Estimates for ideal, clean interfaces

| Compound | Method | W_sep [J/m²] |
|---|---|---|
| CuBS2(103) with a MgO(100) overlayer | surrogate r2SCAN+rVV10 | 0.52 |
| SnO2(110) with a Ca3PN(100) overlayer | surrogate r2SCAN+rVV10 | 1.7 |